Estimates for ideal, clean interfaces

Pm-3m ScRh3(100) on Fd-3m LaPt2(100) by ML-predicted r2SCAN+rVV10 => work per unit area to separate the interface into two free surfaces 3.83 J/m2